Estimated by a model fitted to DFT

Crystal, Theory, Remark, Work of separation [J m-2]
Ac (110) (Fm-3m) grown on Re (10-11) (P6_3/mmc), ML-r²SCAN+rVV10, -, 2.83
NbSi2 (10-10) (P6_222) grown on SrF2 (110) (Fm-3m), ML-r²SCAN+rVV10, this method failed a lab check: work of separation, 0.89
AgTaF6 (001) (P4_2/mcm) grown on SnTe (100) (Fm-3m), ML-r²SCAN+rVV10, -, 0.51
NiAs (10-10) (P6_3/mmc) grown on CaSb2O6 (10-11) (P-31m), ML-r²SCAN+rVV10, this method failed a lab check: work of separation, 0.85
Cr(110) on SrSnO3(001) (orthorhombic perovskite structure), ML-r²SCAN+rVV10, this method failed a lab check: a work of adhesion's change between two substrates, 3.46
Ni (001) coating on Pd2Si (11−21), ML-r²SCAN+rVV10, "this method has passed no lab check, and failed one on pairs that react", 4.03
IrSi (011) (Pnma) grown on LiTl (100) (Pm-3m), ML-r²SCAN+rVV10, -, 2.13
Ca (111) coating on 4H-type SiC (10−10), ML-r²SCAN+rVV10, this method failed its lab check, 2.84